Estimates for ideal, clean interfaces

We ran ML-r2SCAN+rVV10 on a hexagonal BaAg5(0001)/antiperovskite Ti3AlN(111) stack and found that its work of separation is 2.65 J/m².
When a cubic YbHg(110)/tetragonal CoPt(101) stack is calculated with ML-r2SCAN+rVV10, the work of separation is 2.87 J/m².
We ran ML-r2SCAN+rVV10 on a trigonal MgAl2C2(0001)/cubic KZnF3(100) stack and found that its work of separation is 1.41 J/m².
When Fddd TiGe2(001) on Pm-3m BaSnO3(100) is calculated with ML-r2SCAN+rVV10 (remark: this method failed a lab check: work of separation), the work of separation is 1.81 J/m².
We ran ML-r2SCAN+rVV10 on a cubic NiAl(111)/monoclinic MgMoO4(010) stack (remark: this method failed a lab check: work of separation) and found that its work of separation is 0.7 J/m².
We ran ML-r2SCAN+rVV10 on Al(111) on an α-cristobalite-type SiO2(101) substrate (remark: this method failed a lab check: a work of adhesion's change between two substrates) and found that its work of separation is 0.26 J/m².
We ran ML-r2SCAN+rVV10 on an antifluorite Ir2P(111)/rhombohedral PdCoO2(01-12) stack and found that its work of separation is 2.16 J/m².
We ran ML-r2SCAN+rVV10 on an α-Po(100)/cubic YPt3(100) stack and found that its work of separation is 2.31 J/m².
We ran ML-r2SCAN+rVV10 on a cubic Li2Te(110)/stannite Cu2CdSnTe4(101) stack and found that its work of separation is 0.55 J/m².
When a trigonal IrGe4(10-11)/bcc Mo(100) stack is calculated with ML-r2SCAN+rVV10, the work of separation is 4.04 J/m².
When Cmcm Pd3S(001) on Pm-3m ErMg(100) is calculated with ML-r2SCAN+rVV10, the work of separation is 4.36 J/m².
When a palmierite-type Ba3V2O8(01-12)/tetragonal CuGaS2(101) stack is calculated with ML-r2SCAN+rVV10, the work of separation is 0.89 J/m².
When a cubic K2PdCl6(110)/cubic SrTiO3(110) stack is calculated with ML-r2SCAN+rVV10, the work of separation is 0.49 J/m².
When a B2 TiRe(110)/cubic Ti2C(100) stack is calculated with ML-r2SCAN+rVV10, the work of separation is 4.28 J/m².
We ran ML-r2SCAN+rVV10 on I41md NbAs(001) on P6422 TaSi2(0001) and found that its work of separation is 4.97 J/m².
We ran ML-r2SCAN+rVV10 on a tetragonal TaMoN(001)/hexagonal Be(0001) stack and found that its work of separation is 1.72 J/m².
We ran ML-r2SCAN+rVV10 on a cubic Ge(110)/rutile CoF2(100) stack and found that its work of separation is 0.95 J/m².
We ran ML-r2SCAN+rVV10 on a tetragonal Sr2Nb5O9(001)/fcc Al(111) stack and found that its work of separation is 1.12 J/m².
When a tetragonal FePt(100)/orthorhombic Ir2Si(001) stack is calculated with ML-r2SCAN+rVV10, the work of separation is 4.01 J/m².
When a hexagonal YB2(10-10)/hexagonal SrAgP(0001) stack is calculated with ML-r2SCAN+rVV10 (remark: this method failed a lab check: work of separation), the work of separation is 2.35 J/m².
When Pb(001) on a V-ended VB2(0001) substrate is calculated with ML-r2SCAN+rVV10 (remark: this method has passed no lab check, and failed one on pairs that react), the work of separation is 2.7 J/m².
When CuAu(101) on a Si-ended Mo3Si(110) substrate is calculated with ML-r2SCAN+rVV10 (remark: this method has passed no lab check, and failed one on pairs that react), the work of separation is 2.88 J/m².
When a hexagonal NbAu2(10-10)/orthorhombic CaSO4(100) stack is calculated with ML-r2SCAN+rVV10 (remark: this method failed a lab check: work of separation), the work of separation is 1.02 J/m².
We ran ML-r2SCAN+rVV10 on R3m GeTe(11-20) on Cmcm DyCl3(001) and found that its work of separation is 0.17 J/m².